Machine-learning estimates for known or invented materials

| Crystal | Space group | Method | Mean interband ε2 from 800 to 2500 nm |
|---|---|---|---|
| Ca5Th3Ni3P3 | P-4m2 | ML-r2SCAN+rVV10 | 22 |
| Sr2Mo2N5 | Pmm2 | ML-r²SCAN | 3 |
| ZrTa3Nb4Ni6Pd2 | R-3m | ML-r²SCAN | 58 |
| La3Y6Hf8Zr4Nb6 | Cm | ML-r²SCAN | 50 |
| SrSn2 | P-3m1 | ML-r²SCAN | 7 |
| La6CaP2Se3 | C2/m | ML-r2SCAN+rVV10 | 16 |
| GeBMo9IrPd2 | F-43m | ML-r²SCAN | 69 |
| CaNi3AgW | P6/mmm | ML-r²SCAN | 36 |
| Rh3Zn5 | I4/mmm | ML-r²SCAN | 28 |
| LaYNi4Sn2 | P-6m2 | ML-r²SCAN | 20 |
| CaIr3Ga2 | Imma | ML-r²SCAN | 39 |
| Sc4Ru2PtIn | R-3m | ML-r²SCAN | 45 |
| Ir2Au8Bi | C2/m | ML-r²SCAN | 54 |
| ZrNiZn4 | Pmma | ML-r²SCAN | 37 |
| Mg16CuAl12 | Cm | ML-r²SCAN | 91 |
| Ti5Ir6Au | Immm | ML-r²SCAN | 31 |